Estimated by a model fitted to DFT

Q: What does ML-estimated r2SCAN+rVV10 give for LaRh<sub>2</sub>(100) on Hf<sub>5</sub>Si<sub>3</sub>(10-10)?
A: The work of separation is 3.9 J/m².

Task: estimate the ML-estimated r2SCAN+rVV10 result for BiOCl(001) on BaZrO<sub>3</sub>(110).
Answer: work of separation 0.4 J/m²

Task: estimate the ML-estimated r2SCAN+rVV10 result for Nb<sub>2</sub>GaC(0001) on Bi<sub>2</sub>OS<sub>2</sub>(001) (remark: this method failed a lab check: work of separation).
Answer: work of separation 3.2 J/m²

Q: What does ML-estimated r2SCAN+rVV10 give for CoGa<sub>3</sub>(001) on SrHBr(001) (remark: this method failed a lab check: work of separation)?
A: The work of separation is 0.4 J/m².

Q: What does ML-estimated r2SCAN+rVV10 give for TiSi<sub>2</sub>(111) (Fddd) on NaH(100) (remark: this method failed a lab check: work of separation)?
A: The work of separation is 0.5 J/m².

Q: What does ML-estimated r2SCAN+rVV10 give for YbHg(110) on Ru(10-10)?
A: The work of separation is 3.2 J/m².

Q: What does ML-estimated r2SCAN+rVV10 give for Ti(10-10) on FeNi(001)?
A: The work of separation is 4.9 J/m².

Q: What does ML-estimated r2SCAN+rVV10 give for R-3c LaCuO3(11-20) on R-3m Sr3V2O8(01-12) (remark: this method failed a lab check: work of separation)?
A: The work of separation is 1.3 J/m².

Task: estimate the ML-estimated r2SCAN+rVV10 result for TiC(100) on Mo<sub>3</sub>Ga(100).
Answer: work of separation 3.1 J/m²

Q: What does ML-estimated r2SCAN+rVV10 give for C2/m TaAs2(10-1) on P6/mmm FeSn(10-10)?
A: The work of separation is 1.7 J/m².

Q: What does ML-estimated r2SCAN+rVV10 give for P213 PdGa(110) on Fd-3m SrPd2(111)?
A: The work of separation is 2.4 J/m².

Q: What does ML-estimated r2SCAN+rVV10 give for YCo<sub>5</sub>(0001) on TiN(100)?
A: The work of separation is 2.7 J/m².

Q: What does ML-estimated r2SCAN+rVV10 give for LiZn(111) on Cu(100)?
A: The work of separation is 2.2 J/m².

Task: estimate the ML-estimated r2SCAN+rVV10 result for Fm-3m Co2MnSi(110) on P4/mmm TiAl(110).
Answer: work of separation 3.8 J/m²

Q: What does ML-estimated r2SCAN+rVV10 give for P2/c InNbO4(010) on F-43m BeS(110)?
A: The work of separation is 0.9 J/m².

Task: estimate the ML-estimated r2SCAN+rVV10 result for PdCoO<sub>2</sub>(0001) on La<sub>2</sub>Pd<sub>2</sub>O<sub>5</sub>(110) (remark: this method failed a lab check: work of separation).
Answer: work of separation 2.2 J/m²

Task: estimate the ML-estimated r2SCAN+rVV10 result for Fm-3m NiO(100) on Pm-3m BaZrO3(110).
Answer: work of separation 1 J/m²

Task: estimate the ML-estimated r2SCAN+rVV10 result for YB<sub>4</sub>(110) on NiSb(0001).
Answer: work of separation 3.5 J/m²

Q: What does ML-estimated r2SCAN+rVV10 give for ScS(100) on Ba<sub>2</sub>ZrS<sub>4</sub>(001) (remark: this method failed a lab check: work of separation)?
A: The work of separation is 0.7 J/m².

Q: What does ML-estimated r2SCAN+rVV10 give for R-3m Y2C(0001) on Fm-3m SnF3(100) (remark: this method failed a lab check: work of separation)?
A: The work of separation is 4.3 J/m².

Q: What does ML-estimated r2SCAN+rVV10 give for Pbam Y4C5(010) on I4/m Nb5Se4(110)?
A: The work of separation is 2 J/m².

Task: estimate the ML-estimated r2SCAN+rVV10 result for NaN<sub>3</sub>(01-12) on SrWO<sub>4</sub>(001).
Answer: work of separation 0.5 J/m²

Q: What does ML-estimated r2SCAN+rVV10 give for R-3m Bi(01-15) on F-43m CdS(100) (remark: this method failed a lab check: work of separation)?
A: The work of separation is 0.4 J/m².

Q: What does ML-estimated r2SCAN+rVV10 give for body-centered cubic W(110) on TiSi<sub>2</sub>(001) (Fddd)?
A: The work of separation is 4.8 J/m².